Estimates from a network trained on simulations for materials that may not exist (not first-principles results)

| Compound | Space group | Case | Method | Remark | Result |
|---|---|---|---|---|---|
| Be2V(PO4)2 | P-3 | at T = 300 K | ML-r2SCAN+rVV10 | - | isotope-pure lattice thermal conductivity (LTC) 20.7 W m⁻¹ K⁻¹ |
| VRh/H-terminated diamond(001) Schottky contact | - | - | ML-r2SCAN with HSE06 band edges | this method failed a lab check | n-type SBH 4.50 eV |